Values estimated by a neural network for real and hypothetical materials (not first-principles results).

## Sr3Mg4Ir4 in Immm
ML-r²SCAN results
lowest plasmon energy ħω_pl: 9.0 eV

## NaHgAlCl₆ in No. 5
ML-r2SCAN+rVV10 results
electron density-of-states effective mass: 0.74 mₑ